Ba2Sb2Te5 in P21/c, at 300 K; ML-r²SCAN+rVV10; κ_lat without phonon-isotope scattering 0.6 W/m-K
non-crystalline Si₃₀Sb₇Te₆₃ (at.%); ML-r²SCAN (remark: a learned potential made the glass); ε(0) 13
trigonal BaAlSnH in P3m1; ML-r²SCAN+rVV10; average electron effective mass 0.27 m_e
CuInS₂ (101) (I-42d) covered by RuSi (100) (P2₁3), fit 2; ML-r²SCAN+rVV10 with HSE06 band edges; valence-band edge of RuSi above that of CuInS₂ 0.5 eV
monoclinic Cr₄Ge₄TeS₃ in Cc; ML-r²SCANh; estimated bandgap energy 0.5 eV
trigonal Li₂NbBr₆ in P-31m, neutral v_Br, bromine chemical potential at its upper limit; ML-r²SCAN; formation energy 2.6 eV
film of Fe₃Si on 6H-SiC (000-1); ML-r²SCAN; γ_int 2.9 J m⁻²
P3121 BaZnO2(10-10) on I4/mmm TiAl3(112); ML-r²SCAN+rVV10 (remark: this method failed a lab check); ideal work of separation (W_sep) 2.1 J m⁻²